Calculated results with some random noise added

With approximate HSE06, we obtain for Ti on Hf's site next to Y on Hf's site in monoclinic HfO2 [P21/c] a binding energy (positive if they attract) (Ti_Hf(-2) + Y_Hf(-1) → Ti_Hf–Y_Hf(-3)) of -0.58 eV.